Machine-learning estimates, not calculations

- bulk hexagonal BN, Ca on B's site next to Li on B's site: ML-predicted HSE06 reaction energy gain for Ca_B(-1) + Li_B(-1) → Ca_B–Li_B(-2) 0.97 eV
- cubic GaAs, Hf_Ga-Si_Ga pair: estimated HSE06 fixed-charge binding energy (q = +1) -0.24 eV
- wurtzite AlN, interstitial K beside As replacing a N atom: surrogate HSE06 (remark: shallow levels aren't counted) transition level above valence band (+3/+2) 0.2 eV
- Al2O3, W on Al moving with a neighbouring V_Al in charge state 0, corundum: surrogate r2SCAN migration barrier 3.01 eV
- cassiterite (SnO2), As in place of one O atom paired with Sb replacing a Sn atom: ML-predicted HSE06 (remark: shallow levels aren't counted) (+4/+2) level measured from the valence band maximum 0.98 eV
- bixbyite In2O3, Cl interstitial in the first coordination shell of N substituting for O: ML-HSE06 binding energy for E_F pinned at the conduction band's bottom 0.95 eV
- monoclinic HfO2, substitutional lutetium on the hafnium sublattice next to an O_i interstitial: ML-estimated HSE06 (remark: shallow levels aren't counted) transition level below conduction band (0/-1) 4.47 eV
- zinc-blende AlAs (space group F-43m), single Cl atom replacing As adjacent to substitutional Ta on the Al site: ML-HSE06 reaction energy gain for Cl_As(+1) + Ta_Al(0) → Cl_As–Ta_Al(+1) 0.85 eV
- ZnTe, Si_int [+2], zinc-blende: ML-HSE06 migration barrier 0.79 eV
- β-Ga2O3, Ge in place of one Ga atom paired with W at a Ga site: estimated HSE06 (remark: shallow levels aren't counted) transition level above valence band (+4/+3) 1.49 eV
- zinc-blende GaP, nearest-neighbor pair of substitutional Sr on the Ga sublattice and Ni substituting for Ga: surrogate HSE06 charge-conserving binding energy for Ni_Ga(0) + Sr_Ga(0) → Ni_Ga–Sr_Ga(0) 0.48 eV
- monoclinic ZrO2 (space group P21/c), Hf on Zr's site next to S on O's site: estimated HSE06 complex binding energy, Hf_Zr(0) + S_O(+2) → Hf_Zr–S_O(+2) -0.03 eV